These calculated values have been blurred a little, so none is exact

Crystal & Space group & System & Theory & Remark & Result \\
\hline
3C-SiC & - & one C atom in place of a host Si atom next to one B atom in place of a host Si atom & approximate HSE06 & - & thermodynamic 0/-1 level above the valence band 1.07 eV \\
monoclinic ZrO2 & - & La on Zr's site next to N on O's site & approximate HSE06 & the host may rearrange around La_Zr–N_O(+5); La_Zr–N_O(+5) may not be converged; the host may rearrange around La_Zr–N_O(+4) & (+5/+4) level measured from the valence band maximum 0.88 eV \\
monoclinic HfO2 & P21/c & complex of a C_O substitution and a F_i interstitial & approximate HSE06 & C_O–F_i(+3) can rearrange into a lower defect; C_O–F_i(+1) can rearrange into a lower defect; C_O–F_i can rearrange into a lower defect & +3/+1 ionization level above the VBM 2.76 eV \\
silicon & - & S on Si's site next to interstitial Ni & approximate HSE06 & S_Si–Ni_i(-1) has rearranged away from the named sites; S_Si–Ni_i(-2) has rearranged away from the named sites; at or just beyond a band edge in HSE06 & transition level above valence band (-1/-2) 0.92 eV \\
bixbyite In2O3 & - & N_O-Ti_In complex & approximate HSE06 & N_O–Ti_In(+5) may not be converged & transition level above valence band (+5/+3) 0.91 eV \\
wurtzite GaN & - & nearest-neighbor pair of substitutional In on the Ga sublattice and Be replacing a Ga atom & approximate HSE06 & - & transition level above valence band (0/-1) 0.61 eV \\
zinc-blende GaAs & - & Ga-on-As substitution and N at a site normally held by As on neighbouring sites & approximate HSE06 & at or just beyond a band edge in HSE06 & transition level above valence band (+2/+1) -0.02 eV \\
wurtzite BeO & P63mc & B on the Be sublattice paired with the V_Be defect at nearest-neighbour distance & approximate HSE06 & some electrons of B_Be–v_Be(-5) may be the host's own; B_Be–v_Be(-5) may not be converged & ε(-3/-5) referenced to the valence band edge 9.54 eV \\
Si2N2O & Cmc21 & interstitial H next to interstitial H & approximate HSE06 & - & energy of the +2/0 transition above the valence band top 1.83 eV \\